Estimates from a network trained on simulations for real and hypothetical materials:

Calculations on Pr8Co3Ge10Te10Se (R-3m, rhombohedral) with ML-r2SCAN+rVV10 (remark: 4f levels left out) yield a predicted Eg of 0.00 eV. Calculations on P on Te's site in BiSiTe3 (R-3) with ML-r2SCAN+rVV10 with HSE06 band edges (remark: further charges may be stable) yield an acceptor level (0/-) above Ev of 0.00 eV. With ML-DFT-r2SCAN, we obtain for a SrVO3 contact on CdS (0001) an interfacial energy σ of -0.04 J/m2. With ML-r2SCAN+rVV10 with HSE06 band edges, we obtain for LaGaO3 (100) with a K2HgO2 (110) overlayer a band offset VBM(K2HgO2) − VBM(LaGaO3) of 0.50 eV. Calculations on MnCu11P24 (P2/m, monoclinic) with ML-DFT-PBEsol yield a bulk modulus K of 111 GPa. Calculations on K3Cu3As2 (R-3m, rhombohedral) with ML-DFT-HSE06 yield a predicted Eg of 1.92 eV. Calculations on Ti8AlV3Ni5 (Immm, orthorhombic) with ML-DFT-r2SCAN yield a plasma frequency ωp of 1.98 eV. With ML-HSE06+SOC, we obtain for the InP/GaAs0.625Sb0.375 interface (substrate: InP(001)) (remark: this method failed a lab check) a band offset CBM(GaAs0.625Sb0.375) − CBM(InP) of 0.04 eV. Calculations on a (11-23)-oriented Rb4VF6 surface (R-3c, rhombohedral) (from the bulk band edges) with ML-r2SCAN+U yield an IP of 2.24 eV. With ML-r2SCAN with HSE06 band edges, we obtain for a S-on-O substitution in Ca2SnO4 (P4322, tetragonal) (remark: further charges may be stable) a donor level (+/0) above Ev of 1.29 eV. With an ML model of a dielectric-dependent hybrid+SOC, we obtain for the Ca0.5Pb0.5TiO3/PbSn0.25Ti0.75O3 interface (substrate: LaAl0.25In0.75O3(001)) (remark: this method failed a lab check) a band offset VBM(Ca0.5Pb0.5TiO3) − VBM(PbSn0.25Ti0.75O3) of 0.21 eV. Calculations on the GaAs0.3125Sb0.6875/In0.375Al0.5Ga0.125As interface (substrate: InP(001)) with ML-HSE06+SOC (remark: this method failed a lab check) yield a band offset VBM(GaAs0.3125Sb0.6875) − VBM(In0.375Al0.5Ga0.125As) of 0.82 eV. Calculations on amorphous As-Ge-Si (41 at.% Ge and 17 at.% Si, balance As) with ML-r2SCAN+D3 (remark: a learned potential made the glass) yield a predicted band gap excluding tail states of 1.39 eV. Calculations on the Si0.21875Ge0.78125/In0.3125Ga0.6875As interface (substrate: InAs(001)) with ML-HSE06+SOC (remark: this method failed a lab check) yield a band offset VBM(Si0.21875Ge0.78125) − VBM(In0.3125Ga0.6875As) of 0.43 eV. With ML-r2SCAN+rVV10 with HSE06 band edges, we obtain for monolayer PtSe2 on Pd(110) (remark: this method failed a lab check) a barrier height ΦBn of 1.11 eV. Calculations on LiInGa2S4 (P21) with ML-DFT-r2SCAN yield a static dielectric constant ε0 of 15.5.